These notes report only estimates from a machine-learned model of what the named methods would give, not calculations or measurements. Some random noise has been added.

Surrogate HSE06 puts the neutral binding energy (referenced to the two isolated neutral defects, positive if pairing is favoured) for a defect pair in LaAlO3 (R-3c) with a single C interstitial next to Ti at an interstitial site at about 4.4 eV.
Applied to Si on the S sublattice with the Na interstitial as its nearest neighbour in ZnS, surrogate HSE06 gives the binding energy (cost of moving the two defects far apart, all species neutral) as 3.2 eV.
The surrogate HSE06 data give the neutral-pair binding energy (positive when the pair is more stable than its separate neutral parts) for As occupying one Ge site and one Sc atom in an interstitial position in adjacent positions in the SiGe, ordered as zinc blende (the real alloy is random) lattice as about 0.3 eV.
The value we adopt for the surrogate HSE06 defect-defect binding energy of a single Mn interstitial immediately neighbouring a single O vacancy in Sc2O3 (remark: all defects neutral) is 1.46 eV.
The surrogate HSE06 prediction for the association energy (energy released on pairing, with all species neutral) of Br occupying one As site adjacent to the Ru_Al substitutional defect in AlAs (F-43m) is 0.2 eV.
